Properties predicted by machine learning for materials that may not exist (not first-principles results):

Calculations on the Hg0.375Zn0.625S0.625Se0.375/Ge heterojunction, strained to ZnSe (001) with ML-HSE06 with spin–orbit coupling (remark: this method failed a lab check) yield a ΔEv (Hg0.375Zn0.625S0.625Se0.375 relative to Ge) of -1.31 eV. Calculations on Al0.3125Ga0.6875As0.25Sb0.75/In0.125Al0.8125Ga0.0625As0.625Sb0.375 on InAs0.625P0.375(110) with ML-HSE06 with spin–orbit coupling (remark: this method failed a lab check) yield a ΔEv (Al0.3125Ga0.6875As0.25Sb0.75 relative to In0.125Al0.8125Ga0.0625As0.625Sb0.375) of 0.40 eV. Calculations on the In0.5625Al0.0625Ga0.375As/In0.5Al0.5As0.875P0.125 heterojunction, strained to InP (001) with ML-HSE06 with spin–orbit coupling (remark: this method failed a lab check) yield a ΔEv (In0.5625Al0.0625Ga0.375As relative to In0.5Al0.5As0.875P0.125) of 0.28 eV. With ML-HSE06 with spin–orbit coupling, we obtain for the Al0.3125Ga0.6875P/AlP heterojunction, strained to GaP (001) (remark: this method failed a lab check) a ΔEv (Al0.3125Ga0.6875P relative to AlP) of 0.42 eV. Calculations on the AlAs0.6875Sb0.3125/In0.875Al0.125As0.6875P0.3125 heterojunction, strained to AlSb (001) with ML-HSE06 with spin–orbit coupling (remark: this method failed a lab check) yield a ΔEv (AlAs0.6875Sb0.3125 relative to In0.875Al0.125As0.6875P0.3125) of 0.10 eV. With ML-HSE06 with spin–orbit coupling, we obtain for the In0.25Al0.75P/Hg0.0625Mg0.9375S heterojunction, strained to InP (001) (remark: this method failed a lab check) a ΔEv (In0.25Al0.75P relative to Hg0.0625Mg0.9375S) of 1.44 eV. With ML-HSE06 with spin–orbit coupling, we obtain for In0.8125Ga0.1875As/InAs0.25P0.75 on InP(001) (remark: this method failed a lab check) a ΔEv (In0.8125Ga0.1875As relative to InAs0.25P0.75) of 0.37 eV. Calculations on the MgS/Sn heterojunction, strained to Si0.25Ge0.75 (110) with ML-HSE06 with spin–orbit coupling (remark: this method failed a lab check) yield a ΔEv (MgS relative to Sn) of -2.49 eV.